Estimated by a model fitted to DFT

With estimated r2SCAN meta-GGA, we obtain for Ag migration by the interstitial mechanism in HfO2 [P21/c] (monoclinic, charge 0) a migration barrier of 2.11 eV. With ML-predicted HSE06 hybrid DFT, we obtain for silicon-site indium neighboring silicon-site scandium (InSi–ScSi) in 4H-silicon carbide an E_b for (In_{Si}–Sc_{Si})′ from In_{Si}′ + Sc_{Si}^× (energy released on pairing) of 0.08 eV.